Learned estimates of DFT results for possibly hypothetical materials.

Within ML-r2SCAN+rVV10, the Al(110)/β-W(110) interface (remark: this method failed a lab check) is found to have a work of separation of 4.61 J m-2. the LaPt2(111)/LaGaO3(100) interface was studied in ML-r2SCAN+rVV10 (remark: this method failed a lab check), where its work of separation equals 2.29 J m-2. Within ML-r2SCAN+rVV10, the Cu2SnTe3(010)/SrZn2P2(10-11) interface (remark: this method failed a lab check) is found to have a work of separation of 0.42 J m-2. the CaHI(001)/Zn2SnO4(010) [spinel (110)] interface was studied in ML-r2SCAN+rVV10 (remark: this method failed a lab check), where its work of separation equals 0.39 J m-2. Within ML-r2SCAN+rVV10, the Na2Te(111)/Se(10-10) interface (remark: this method failed a lab check) is found to have a work of separation of 0.26 J m-2. Within ML-r2SCAN+rVV10, P-6m2 LiPd(0001) on P63/mmc Ti(0001) (remark: this method failed a lab check) is found to have a work of separation of 4.53 J m-2. Within ML-r2SCAN+rVV10, the SiTe2(10-10)/Mo(110) interface (remark: this method failed a lab check) is found to have a work of separation of 2.87 J m-2. Within ML-r2SCAN+rVV10, the PrCd(100)/YB6(111) interface (remark: this method failed a lab check) is found to have a work of separation of 2.24 J m-2. Within ML-r2SCAN+rVV10, the cubic SrZrO3(110)/Ca2NBr(10-14) (R-3m) interface (remark: this method failed a lab check) is found to have a work of separation of 0.89 J m-2. Within ML-r2SCAN+rVV10, F-43m GaSb(110) on I41/a BaAu2O4(100) (remark: this method failed a lab check) is found to have a work of separation of 2.26 J m-2. Within ML-r2SCAN+rVV10, Fm-3m BaSe(100) on Fm-3m TbAs(100), fit 2 (remark: this method failed a lab check) is found to have a work of separation of 0.67 J m-2. the Sr2Si(100)/YSe(100) interface was studied in ML-r2SCAN+rVV10 (remark: this method failed a lab check), where its work of separation equals 0.72 J m-2.